film of Na(110) on TiO2(100) (rutile type); ML-r2SCAN+rVV10 with HSE06 band edges; n-type barrier height: 0.2 eV
film of Ag(111) on trigonal boria-structured B2O3(01−11); ML-r2SCAN+rVV10 with HSE06 band edges; n-type barrier height: 3.0 eV